Estimated by a model fitted to DFT

| crystal | method | remark | W$_{sep}$ [J/m²] |
|---|---|---|---|
| monoclinic TaSe$_3$(001) on top of tetragonal BiOI(001) | surrogate r²SCAN+rVV10 | this method failed a lab check: work of separation | 0.2 |
| cubic HoTl(110) on top of cubic Gd$_2$O$_3$(110) | surrogate r²SCAN+rVV10 | this method failed a lab check: work of separation | 1.92 |
| cubic Cu(111) on top of cubic Ag(100) | surrogate r²SCAN+rVV10 | - | 2.6 |
| Im-3m Ta(111) on Im-3m Li(110) | surrogate r²SCAN+rVV10 | - | 2.22 |
| hexagonal Tc(0001) on top of tetragonal CdAs$_2$(110) | surrogate r²SCAN+rVV10 | this method failed a lab check: work of separation | 2.53 |
| Sr-terminated orthorhombic perovskite-type SrZrO$_3$(101) with a Cu$_3$Au(111) overlayer | surrogate r²SCAN+rVV10 | this method failed a lab check: a work of adhesion's change between two substrates | 1.26 |
| orthorhombic PbBr$_2$(001) on top of rhombohedral LiRhO$_2$(0001) | surrogate r²SCAN+rVV10 | - | 0.4 |
| CuAl2-type Ta$_2$Si(112) with a Li(110) overlayer | surrogate r²SCAN+rVV10 | this method has passed no lab check, and failed one on pairs that react | 2.12 |
| Fd-3m Si(100) on P-43m Cu3TaS4(100) | surrogate r²SCAN+rVV10 | - | 0.81 |
| V(110) on TiSi2(111) (C54 structure) | surrogate r²SCAN+rVV10 | this method has passed no lab check, and failed one on pairs that react | 4.2 |
| P-3c1 Mg4Nb2O9(0001) on Fm-3m KF(100) | surrogate r²SCAN+rVV10 | - | 0.8 |
| Pm-3m BaMoO3(100) on P-6m2 MoC(10-10) | surrogate r²SCAN+rVV10 | - | 3.21 |